CuZnGaSe3 (Cm), Si on Ga's site, in the growth that favours it most | ML-r²SCAN with HSE06 band edges (remark: further charges may be stable) | ΔH_f (E_F = E_VBM + E_g/2): 0.67 eV
Rb2Se5 (P212121), (310) surface, from the bulk band edges | ML-r²SCAN+rVV10 | valence band maximum below the vacuum level: 4.57 eV